Neural-network predictions

With ML-DFT (r2SCAN), we obtain for trigonal Sr13As10S16 (P-3, #147) (temperature: 300) an isotope-pure κ_ph at room temperature, averaged over directions (BTE, r2SCAN) of 1.17 W m-1 K-1.
Calculations on orthorhombic LaGe3N5 (Pna2_1, #33) (temperature: 300) with ML-DFT (r2SCAN) yield an isotope-pure κ_ph at room temperature, averaged over directions (BTE, r2SCAN) of 3.4 W m-1 K-1.
Calculations on monoclinic CsRb2GaO3 (C2/m, #12) (temperature: 300) with ML-DFT (r2SCAN) yield an isotope-pure κ_ph at room temperature, averaged over directions (BTE, r2SCAN) of 0.84 W m-1 K-1.
With ML-DFT (r2SCAN), we obtain for Lu2ScAg3Te2Se4 (Pnma) (at 300 K) an isotope-pure lattice thermal conductivity (LTC) of 0.57 W m-1 K-1.
With ML-DFT (r2SCAN), we obtain for LaYLuP2O10 (P1) (at 300 K) an isotope-pure lattice thermal conductivity (LTC) of 1.87 W m-1 K-1.
With ML-DFT (r2SCAN), we obtain for SrSbF7 (P-1) (at 300 K) an isotope-pure lattice thermal conductivity (LTC) of 0.86 W m-1 K-1.
With ML-DFT (r2SCAN), we obtain for tetragonal ZnMoGaAlTe4 (I-4, #82) (temperature: 300) an isotope-pure κ_ph at room temperature, averaged over directions (BTE, r2SCAN) of 6.8 W m-1 K-1.
Calculations on tetragonal Mn2SnGeP4 (I-4, #82) with ML-r2SCAN+rVV10 yield an isotope-pure κ_ph at room temperature, averaged over directions (BTE, r2SCAN) of 20.8 W m-1 K-1.
Calculations on hexagonal CaIn(BO3)F2 (P6_3/m, #176) (at 300 kelvin) with ML-DFT (r2SCAN) yield an isotope-pure lattice thermal conductivity (LTC) of 1.84 W m-1 K-1.
With ML-DFT (r2SCAN), we obtain for Nd2Fe2O5 (Pbam) (at 300 K) an isotope-pure lattice thermal conductivity (LTC) of 2.26 W m-1 K-1.
With ML-DFT (r2SCAN), we obtain for CaBeGaSi5As2 (P-3m1) (temperature: 300) an isotope-pure κ_ph at room temperature, averaged over directions (BTE, r2SCAN) of 20.1 W m-1 K-1.
With ML-r2SCAN+rVV10, we obtain for tetragonal Zn3MnS4 (P-4m2, #115) an isotope-pure κ_ph at room temperature, averaged over directions (BTE, r2SCAN) of 24.1 W m-1 K-1.